# Properties predicted by machine learning for known or invented materials (not first-principles results)

We ran ML-HSE06 + spin-orbit coupling on Zn0.0625Mg0.9375S0.4375Te0.5625/MgTe0.6875Se0.3125 (substrate: CdTe(001)) (remark: this method failed a lab check) and found that its CBO (MgSe0.3125Te0.6875 relative to Zn0.0625Mg0.9375S0.4375Te0.5625) is 0.14 eV.

We ran ML-HSE06 + spin-orbit coupling on GaSb0.25As0.75/Al0.25In0.75P (substrate: GaAs(001)) (remark: this method failed a lab check) and found that its CBO (In0.75Al0.25P relative to GaAs0.75Sb0.25) is 0.18 eV.

We ran ML-HSE06 + spin-orbit coupling on AlP0.25As0.75/GaSb0.25As0.75 (substrate: GaSb(001)) (remark: this method failed a lab check) and found that its CBO (GaAs0.75Sb0.25 relative to AlAs0.75P0.25) is -0.33 eV.

We ran ML-HSE06 + spin-orbit coupling on GaSb0.4375As0.5625/Mg0.875Cd0.125Se (substrate: Zn0.25Cd0.75Se(001)) (remark: this method failed a lab check) and found that its CBO (Cd0.125Mg0.875Se relative to GaAs0.5625Sb0.4375) is 0.50 eV.

When GaAs0.8125P0.1875/In0.0625Al0.4375Ga0.5As on ZnSe(001) is calculated with ML-HSE06 + spin-orbit coupling (remark: this method failed a lab check), the CBO (In0.0625Al0.4375Ga0.5As relative to GaAs0.8125P0.1875) is 0.22 eV.

When zinc sulfide/GaP0.5As0.5 (substrate: Zn0.9375Cd0.0625S(110)) is calculated with ML-HSE06 + spin-orbit coupling (remark: this method failed a lab check), the CBO (GaAs0.5P0.5 relative to ZnS) is -0.12 eV.

When In0.3125Ga0.6875As0.875Sb0.125/Hg0.25Zn0.4375Cd0.3125S (substrate: GaAs(001)) is calculated with ML-HSE06 + spin-orbit coupling (remark: this method failed a lab check), the CBO (Hg0.25Zn0.4375Cd0.3125S relative to In0.3125Ga0.6875As0.875Sb0.125) is -0.23 eV.

We ran ML-HSE06 + spin-orbit coupling on gallium phosphide/Ga0.8125Al0.1875As (substrate: GaAs(001)) (remark: this method failed a lab check) and found that its CBO (Al0.1875Ga0.8125As relative to GaP) is 0.11 eV.

When Ga0.125Al0.875N/In0.0625Al0.4375Ga0.5N (substrate: AlN(0001)) is calculated with ML-HSE06 + spin-orbit coupling (remark: this method failed a lab check), the CBO (In0.0625Al0.4375Ga0.5N relative to Al0.875Ga0.125N) is -0.93 eV.

We ran ML-HSE06 + spin-orbit coupling on Cd0.5625Zn0.4375Se/In0.75Al0.25As0.4375P0.5625 (substrate: InP(001)) (remark: this method failed a lab check) and found that its CBO (In0.75Al0.25As0.4375P0.5625 relative to Zn0.4375Cd0.5625Se) is 0.24 eV.

When In0.25Al0.125Ga0.625As/Hg0.0625Zn0.9375S0.0625Se0.9375 (substrate: Si0.5Ge0.5(001)) is calculated with ML-HSE06 + spin-orbit coupling (remark: this method failed a lab check), the CBO (Hg0.0625Zn0.9375S0.0625Se0.9375 relative to In0.25Al0.125Ga0.625As) is 0.06 eV.

We ran ML-HSE06 + spin-orbit coupling on germanium/Ga0.625Al0.375As (substrate: In0.1875Al0.25Ga0.5625As0.4375P0.5625(001)) (remark: this method failed a lab check) and found that its CBO (Al0.375Ga0.625As relative to Ge) is 0.23 eV.

We ran ML-HSE06 + spin-orbit coupling on In0.4375Ga0.5625As0.9375P0.0625/Al0.25In0.75P (substrate: InP(001)) (remark: this method failed a lab check) and found that its CBO (In0.75Al0.25P relative to In0.4375Ga0.5625As0.9375P0.0625) is 0.60 eV.

We ran ML-HSE06 + spin-orbit coupling on In0.125Al0.75Ga0.125As/In0.375Al0.625As0.5P0.5 on InP(001) (remark: this method failed a lab check) and found that its CBO (In0.375Al0.625As0.5P0.5 relative to In0.125Al0.75Ga0.125As) is -0.06 eV.

We ran ML-HSE06 + spin-orbit coupling on MgTe0.25S0.75/indium phosphide (substrate: AlAs0.5625Sb0.4375(001)) (remark: this method failed a lab check) and found that its CBO (InP relative to MgS0.75Te0.25) is -0.92 eV.

When InP0.875As0.125/In0.5625Ga0.4375As0.875P0.125 (substrate: GaAs(110)) is calculated with ML-HSE06 + spin-orbit coupling (remark: this method failed a lab check), the CBO (In0.5625Ga0.4375As0.875P0.125 relative to InAs0.125P0.875) is -0.10 eV.